Q: What does ML-r²SCAN give for V<sub>3</sub>W<sub>2</sub>Cr (#38)?
A: The absorptive part of the interband relative permittivity at 0.5 eV is 81.

Task: estimate the ML-r²SCAN result for CaSc2Sn5 (I4/mmm).
Answer: universal anisotropy index A^U 0.35

Task: estimate the ML-r²SCAN result for Ga<sub>3</sub>RhIr<sub>4</sub> (#47).
Answer: electronic density of states at the Fermi level N(E<sub>F</sub>) 0.499 per eV per atom

Task: estimate the ML-r2SCAN+rVV10 result for C<sub>10</sub>H<sub>5</sub>BrO<sub>3</sub> (#2).
Answer: bulk modulus −V(∂P/∂V) 12 GPa